Task: estimate the ML-r²SCAN+rVV10 result for hexagonal CdSe(11-20) with an orthorhombic BaPd(010) overlayer (remark: this method failed a lab check).
Answer: work of interfacial separation 1.0 J/m^2